Approximate values: calculated results with some random noise added.

For the electron barrier of a Ru(0001)/SnO2-terminated cubic perovskite-type BaSnO3(001) stack, approximate r2SCAN+rVV10 with HSE06 band edges yields about -0.1 eV.
Approximate r2SCAN+rVV10 puts the work of separation for a Mo(110)/antifluorite-type Li2O(111) stack (remark: this method failed a lab check: a work of adhesion's change between two substrates) at 0.88 J/m².
Method: approximate DFT-r2SCAN; property: transition level above valence band (-3/-4); structure: V_Ge in tetragonal GeO2 (remark: v_Ge(-4) may not be converged; v_Ge can rearrange into a lower defect); value: 1.22 eV.
The approximate DFT-HSE06 number for the partition energy (inside GaAs less inside Ge) of interstitial F at the GaAs/Ge(110) interface (1.46×10¹⁴ per cm²) is -0.14 eV.
